Machine-learning estimates, not calculations

{"formula": "monoclinic HfO2", "case": "Si-on-Hf substitution and the Mn_i defect on neighbouring sites", "xc": "ML-estimated HSE06", "remark": "shallow levels aren't counted", "ε(0/-1) − E_V [eV]": 4.24}
{"formula": "α-Al2O3", "case": "complex of a Hf atom occupying an Al site and a Cr interstitial", "xc": "ML-estimated HSE06", "remark": "shallow levels aren't counted", "transition level above valence band (-1/-2) [eV]": 7.83}
{"formula": "4H-SiC", "case": "C monovacancy and a single Ni interstitial on neighbouring sites", "xc": "surrogate HSE06", "remark": "shallow levels aren't counted", "energy of the 0/-1 transition above the valence band top [eV]": 2.27}